Compound	Functional	Remark	Electron barrier height [eV]
P6$_3$/mmc Zn (0001)/Pnma CaTiO$_3$ (010) interface	ML-r2SCAN+rVV10 with HSE06 band edges	this method failed a lab check	0.36
Pm-3m AuZn(110) on I-4 ZnGa2S4(100)	ML-r2SCAN+rVV10 with HSE06 band edges	this method failed a lab check	1.66
P6/mmm SrPd$_5$ (0001)/Fm$\bar{3}$m RaF$_2$ (111) interface	ML-r2SCAN+rVV10 with HSE06 band edges	this method failed a lab check	3.06
P63/mmc Zn(0001) on R-3 MgPdF6(21-3-2)	ML-r2SCAN+rVV10 with HSE06 band edges	this method failed a lab check	0.80
I4/mmm In (001)/P31c Ge$_3$N$_4$ (10$\bar{1}$0) interface	ML-r2SCAN+rVV10 with HSE06 band edges	this method failed a lab check	1.97
Pm$\bar{3}$m YAg (111)/Fm$\bar{3}$m NaBr (100) interface	ML-r2SCAN+rVV10 with HSE06 band edges	this method failed a lab check	0.65
P6$_3$/mmc C (0001)/P4/nmm BaHfN$_2$ (001) interface	ML-r2SCAN+rVV10 with HSE06 band edges	this method failed a lab check	1.88
Pm$\bar{3}$m TbHg (111)/R3m MoS$_2$ (0001) interface	ML-r2SCAN+rVV10 with HSE06 band edges	this method failed a lab check; 4f levels left out	0.47
Pm$\bar{3}$m YPd$_3$ (111)/R$\bar{3}$m Bi$_2$Te$_2$Se (0001) interface	ML-r2SCAN+rVV10 with HSE06 band edges	this method failed a lab check	-0.74
Fm$\bar{3}$m PrH$_2$ (111)/P$\bar{3}$m1 Pd$_3$P$_2$S$_8$ (0001) interface	ML-r2SCAN+rVV10 with HSE06 band edges	this method failed a lab check; 4f levels left out	0.57
Fm-3m Pt(111) on P-3m1 ThCu2P2(0001)	ML-r2SCAN+rVV10 with HSE06 band edges	this method failed a lab check	-0.01
Fm$\bar{3}$m Pt (100)/C2/c CaGa$_4$O$_7$ (110) interface	ML-r2SCAN+rVV10 with HSE06 band edges	this method failed a lab check	1.60